Estimates for ideal, clean interfaces

crystal & method & remark & work of separation [J m-2] \\
\hline
LaPt$_{2}$ (110) (Fd$\bar{3}$m) grown on CaTiO$_{3}$ (100) (Pnma) & surrogate r²SCAN+rVV10 & this method failed a lab check: work of separation & 1.79 \\
TaB$_{2}$ (10$\bar{1}$1) (P6/mmm) grown on BaBiO$_{3}$ (010) (C2/m) & surrogate r²SCAN+rVV10 & this method failed a lab check: work of separation & 2.5 \\
Pm-3m Pd3Sn(110) on P63/mmc K3P(10-10) & surrogate r²SCAN+rVV10 & this method failed a lab check: work of separation & 1.28 \\
WB$_{2}$ (0001) (P6$_{3}$/mmc) grown on ZnSe (111)B (F$\bar{4}$3m) & surrogate r²SCAN+rVV10 & this method failed a lab check: work of separation & 2.94 \\